# Properties predicted by machine learning for materials that may not exist (not simulated directly)

Task: estimate the ML-DFT (r2SCAN) result for orthorhombic Zr4CrO8 (P21212).
Answer: energy of formation -3.27 eV/atom